# Predictions of a model fitted to DFT for possibly hypothetical materials (not first-principles results)

Crystal, Theory, Density [g/cm3]
non-crystalline S₀.₄₇Se₀.₃₇Ge₀.₁₆, an ML model of a learned potential, 3.02
non-crystalline S₀.₃Te₀.₂₇Si₀.₂₄Ge₀.₁₉, an ML model of a learned potential, 3.31
non-crystalline Se₀.₆₁Sb₀.₂₇As₀.₁₂, an ML model of a learned potential, 4.92
non-crystalline Se₀.₅₉Ga₀.₂₂Te₀.₁₉, an ML model of a learned potential, 4.76
non-crystalline Si₀.₆₈Sr₀.₃₂O₁.₆₈, an ML model of a learned potential, 3.03
non-crystalline Si₀.₅₈La₀.₃Ti₀.₁₂O₁.₈₅, an ML model of a learned potential, 3.73
non-crystalline Te₀.₃₈Si₀.₃Sb₀.₂₄As₀.₀₈, an ML model of a learned potential, 4.86
amorphous As26Ga26Se48, an ML model of a learned potential, 4.54